Estimates, from a fitted model

# ML-estimated thermal conductivity [W/(m K)]; ML-estimated Debye characteristic temperature [kelvin]; ML-estimated formation enthalpy [eV atom⁻¹]; ML-estimated mean atomic volume [Å³]; ML-estimated highest Γ-point phonon frequency [cm⁻¹]
CaFPbBiS3 0.92 222 -1.41 23.1 332
MgGeP2 21.5 400 -0.41 21.9 404
Al3Zn2Ag3Te8 1.13 190 -0.48 29.2 315
Ba0.3Ca0.7TiO3 3.26 549 -3.45 11.79 763
Na3SrNd5O10 1.44 383 -3.16 15.32 551
CsNa5Te3 1.21 176 -1.10 34.8 169
Cs2HfH2F4 1.08 189 -2.60 19.53 1311
CrSiSe3 1.96 262 -0.63 22.0 563
Ce0.91Pr0.09O1.925 [Fm-3m] 8.2 449 -3.80 13.52 513
AlZn3Sn3As7 3.47 288 -0.30 24.7 349
Cs5Mg3In3F20 1.45 277 -3.22 16.91 581
CeP12Mo4 7.2 522 -0.60 15.76 503
Y0.99Eu0.01VO4 9.6 471 -3.21 13.32 891
BaBrPbBiS3 [P4/nmm] 0.52 181 -1.12 28.6 274
Nb2PdS6 13.0 269 -0.90 18.96 443
Zn2Si 8.5 413 -0.06 17.36 263